These calculated values have been blurred a little, so none is exact

HfO2 (Pca21), Ti on Hf's site next to a vacancy of O; approximate HSE06 (remark: the host may rearrange around Ti_Hf(+2)); pair binding energy for a Fermi level at the host's own trapped hole's level: 0.67 eV
HfZrO4 (Pc), nearest-neighbour configuration of a single Al atom replacing Hf and interstitial H, an ordered alloy; approximate HSE06; stabilization energy of the pair in Al_Hf(-1) + H_i(+1) → Al_Hf–H_i(0): 0.77 eV
4H-SiC, Al on Si's site next to a vacancy of C; approximate HSE06; pair binding energy for a Fermi level at the conduction band's bottom: -0.3 eV
wurtzite GaN, complex of Be in place of one Ga atom and Zn in place of one Ga atom; approximate HSE06; equilibrium binding energy at the conduction band's bottom: -0.15 eV
silicon, nearest-neighbour pair of In substituting for Si and a single Cu interstitial; approximate HSE06; binding energy (positive if they attract) (Fermi level at mid-gap): 0.31 eV
alpha-Al2O3 (R-3c), complex of substitutional N on the O site and one Cu atom in an interstitial position at nearest-neighbour separation; approximate HSE06; transition level below conduction band (+1/0): 4.3 eV
wurtzite AlN, nearest-neighbour configuration of O at a site normally held by N and the Ti-on-Al substitution; approximate HSE06; binding energy at E_F = the conduction band's bottom: 0.63 eV
diamond, complex of an Al atom occupying a C site and a V_C vacancy; approximate HSE06 (remark: Al_C–v_C(-3) may not be converged); E_C − ε(-2/-3): 1.57 eV